Values estimated by a neural network for materials that may not exist (not simulated directly):

Calculations on amorphous Al46Si35K19 oxide with ML-r2SCAN+rVV10 (remark: a learned potential made the glass) yield an elastic modulus (E) of 64 GPa. Calculations on amorphous C49Hf46Ba5 oxide with ML-r2SCAN+rVV10 (remark: a learned potential made the glass) yield an elastic modulus (E) of 76 GPa. Calculations on amorphous hafnium lanthanum silicon oxide (Hf0.6La0.21Si0.19O1.895) with ML-r2SCAN+rVV10 (remark: a learned potential made the glass) yield an elastic modulus (E) of 112 GPa. With ML-r²SCAN, we obtain for amorphous W86Cu7Hf7 (remark: a learned potential made the glass; the modulus is about 15% above a fully relaxed glass's) an elastic modulus (E) of 202 GPa. Calculations on amorphous B/Al/Y-doped La2O3 (10 cation % B, 5 cation % Al and 4 cation % Y) with ML-r2SCAN+rVV10 (remark: a learned potential made the glass) yield an elastic modulus (E) of 79 GPa. Calculations on amorphous Al69Hf15Pb12Ni4 oxide with ML-r2SCAN+rVV10 (remark: a learned potential made the glass) yield an elastic modulus (E) of 122 GPa. Calculations on amorphous SiYBaON (26.1 at.% Si, 9.9 at.% Y, 5.4 at.% Ba, 31.1 at.% O and 27.6 at.% N) with ML-r2SCAN+rVV10 (remark: a learned potential made the glass) yield an elastic modulus (E) of 109 GPa. Calculations on amorphous Sn31S45Sb4Te20 with ML-r2SCAN+rVV10 (remark: a learned potential made the glass) yield an elastic modulus (E) of 25.1 GPa. Calculations on amorphous Si-B-Zr-N (25 at.% B, 19 at.% Zr and 11 at.% N, balance Si, ρ = 2.042 g/cm³) with ML-r2SCAN+rVV10 (remark: a learned potential made the glass) yield an elastic modulus (E) of 119 GPa. Calculations on amorphous yttrium indium zirconium oxide (Y0.55In0.32Zr0.13O1.565) with ML-r2SCAN+rVV10 (remark: a learned potential made the glass) yield an elastic modulus (E) of 113 GPa. Calculations on amorphous Si-Zr-N (37 at.% Zr and 8 at.% N, balance Si) with ML-r²SCAN (remark: a learned potential made the glass; the modulus is about 15% above a fully relaxed glass's) yield an elastic modulus (E) of 139 GPa. Calculations on amorphous zinc lanthanum silicon oxide (Zn0.64La0.25Si0.11O1.235) with ML-r2SCAN+rVV10 (remark: a learned potential made the glass) yield an elastic modulus (E) of 81 GPa.